Estimated by a model fitted to DFT

At the surrogate r2SCAN+rVV10 level, P4/mmm NbIr(100) on P4/nmm PrOBr(001) (remark: this method failed a lab check: work of separation) shows an ideal work of separation (W_sep) of 0.72 J m-2. According to surrogate r2SCAN+rVV10, the tetragonal TiGa₃ (112)/orthorhombic YAlO₃ (001) interface (remark: this method failed a lab check: work of separation) has an ideal work of separation (W_sep) of 1.28 J m-2. At the surrogate r2SCAN+rVV10 level, Pm-3m SrHg(110) on P4/mbm Nb3B2(110) shows an ideal work of separation (W_sep) of 2.29 J m-2. At the surrogate r2SCAN+rVV10 level, the orthorhombic BaPd (010)/cubic PbTe (100) interface (remark: this method failed a lab check: work of separation) shows an ideal work of separation (W_sep) of 0.92 J m-2. At the surrogate r2SCAN+rVV10 level, the tetragonal Fe₂B (101)/β-W (100) interface shows an ideal work of separation (W_sep) of 5.2 J m-2. At the surrogate r2SCAN+rVV10 level, P42/nmc HfO2(101) on P63/mmc K3Bi(0001) shows an ideal work of separation (W_sep) of 0.66 J m-2. At the surrogate r2SCAN+rVV10 level, P3121 BeF2(10-11) on P-3m1 BaMg2P2(0001) shows an ideal work of separation (W_sep) of 0.87 J m-2. At the surrogate r2SCAN+rVV10 level, Fm-3m Cu(100) on R-3m Sr2NBr(0001) (remark: this method failed a lab check: work of separation) shows an ideal work of separation (W_sep) of 0.44 J m-2. According to surrogate r2SCAN+rVV10, the cubic TmAu (111)/rhombohedral MoS₂ (0001) interface (remark: this method failed a lab check: work of separation) has an ideal work of separation (W_sep) of 1.52 J m-2. According to surrogate r2SCAN+rVV10, the rhombohedral MgPdF₆ (011̄2)/rhombohedral IrF₃ (011̄2) interface has an ideal work of separation (W_sep) of 1.94 J m-2. At the surrogate r2SCAN+rVV10 level, Cmc21 Mg2PN3(100) on Cmcm MgTi2O5(001) shows an ideal work of separation (W_sep) of 1.25 J m-2. According to surrogate r2SCAN+rVV10, Im-3m Cr(110) on Pca21 ZrO2(110) (remark: this method failed a lab check: work of separation) has an ideal work of separation (W_sep) of 2.39 J m-2.